Estimates, from a fitted model

Columns: ML-estimated Young's modulus [GPa]; ML-estimated atomic volume Ω [Å³]; ML-estimated formation enthalpy [eV/atom]; ML-estimated hardness [GPa]; ML-estimated Debye temperature [K]
Ti0.81Ta0.19N is 450 9.8 -1.70 19.0 692
Ti6ZnBiC4 is 240 13.2 -0.79 8.3 528
C0.14N0.77Ti0.97Zr0.03 is 451 9.9 -1.69 20.6 856
Zr3AlNO is 239 14.9 -1.79 5.3 457
Ti0.82In0.18 is 130 17.9 -0.15 4.04 362
Ta0.2Zr0.8C0.94 is 440 12.7 -1.02 26.1 654
Ba3Ir(CeN)3 is 56 26 -1.02 4.17 176
TaTe2SbO8 is 94 14.5 -1.77 5.2 305
OsSi2 (osmium disilicide) is 298 14.0 -0.39 13.6 492
ZrCl5 is 16.8 29 -1.87 0.96 169
NiPtAu2O4 is 127 12.4 -0.60 4.95 275
Ca3Zn2As2H4CO14 is 87 10.9 -2.01 3.92 421
KCeFeSe3 [Cmcm, No. 63] is 36.9 28 -1.44 1.68 182
V2SnB is 214 13.6 -0.39 7.4 429
YCu3Pb2O7 [Pmmm, No. 47] is 126 13.0 -1.52 4.62 316
Ti0.539Zr0.011Ta0.44V0.01C is 512 10.7 -0.90 35.0 693
Y0.7Nb0.3 is 65 28 0.00 1.20 234
Ba0.92Ni4Sb7.15Sn4.85 is 112 23 -0.31 5.1 266
Hf0.1Ti0.9 is 120 18.1 -0.04 2.60 342
Ba0.92Ni4Sb6.49Sn5.51 is 116 23 -0.33 5.3 269
CoTaO3.75Se0.25 is 172 11.8 -2.26 7.8 423
Rb4Zr2.92Se14O0.08 is 31.0 30 -1.14 1.40 176
Ta0.54Ir0.15Fe0.15Al0.16 is 262 15.8 -0.40 11.2 303
MnTiPd2Sb2 is 91 19.6 -0.56 3.95 239